Estimated by a model fitted to DFT

Crystal & Method & Remark & Work of separation [J/m²] \\
\hline
hexagonal LaSeF(10-10)/tetragonal NdOBr(001) interface & ML-estimated r²SCAN+rVV10 & - & 0.5 \\
tetragonal CuMnAs(001)/tetragonal MgSiAs2(001) interface & ML-estimated r²SCAN+rVV10 & this method failed a lab check: work of separation & 2 \\
M'-GdTaO4(010)/orthorhombic MgTi2O5(001) interface & ML-estimated r²SCAN+rVV10 & - & 1.2 \\
cubic SiC2N4(110)/orthorhombic Na2PtO2(001) interface & ML-estimated r²SCAN+rVV10 & - & 0.4 \\
cubic Co2MnGa(110)/cubic AcH2(111) interface & ML-estimated r²SCAN+rVV10 & - & 2.1 \\
rhombohedral Ti5Al2C3(0001)/tetragonal HfO2(101) interface & ML-estimated r²SCAN+rVV10 & this method failed a lab check: work of separation & 2.5 \\
hexagonal Mg(0001)/tetragonal Cr5B3(101) interface & ML-estimated r²SCAN+rVV10 & - & 2.9 \\
trigonal Sc2C(0001)/rhombohedral Ba3Nb2O8(0001) interface & ML-estimated r²SCAN+rVV10 & this method failed a lab check: work of separation & 0.6 \\
P63/mmc Hf(10-11) on C2/m Ni3Sn4(001) & ML-estimated r²SCAN+rVV10 & - & 3.4 \\
P-3m1 Hf2N2S(01-11) on P3121 Te(10-10) & ML-estimated r²SCAN+rVV10 & - & 0.5 \\
trigonal CaMg2N2(0001)/pyrite-type RuTe2(111) interface & ML-estimated r²SCAN+rVV10 & - & 0.9 \\
cubic TiC(100)/CaFe2O4-type SrIn2O4(001) interface & ML-estimated r²SCAN+rVV10 & this method failed a lab check: work of separation & 1.4 \\
NaCl-type LiH(100)/pyrite-type RuTe2(100) interface & ML-estimated r²SCAN+rVV10 & - & 0.4 \\
L12 HfIr3(100)/rhombohedral SrZrN2(10-14) interface & ML-estimated r²SCAN+rVV10 & this method failed a lab check: work of separation & 2.1 \\
hexagonal PtSn(10-10)/bcc Cr(111) interface & ML-estimated r²SCAN+rVV10 & - & 3.3 \\
orthorhombic RuB2(110)/cubic SrPd2(100) interface & ML-estimated r²SCAN+rVV10 & - & 2.9 \\